Machine-learning estimates, not calculations

* AlN(10-10) (P6_3mc) on top of TmOI(001) (P4/nmm): ML-estimated r2SCAN+rVV10 work of separation 0.33 J/m²
* RuP2(010) (Pnnm) on top of MgPdF6(0001) (R-3): ML-estimated r2SCAN+rVV10 work of separation 2.48 J/m²